compound; functional; remark; interfacial work of separation [J/m2]
Re(0001) on BaO(001) (rock salt structure); ML-r2SCAN+rVV10; this method failed a lab check; 1.03